Rough figures, taken from calculations and perturbed at random

crystal, system, method, defect-pair binding energy for Al_Si(-1) + Be_Si(-1) → Al_Si–Be_Si(-2) [eV]
4H-SiC, nearest-neighbour configuration of one Be atom in place of a host Si atom and Al on the Si sublattice, approximate HSE06, -0.6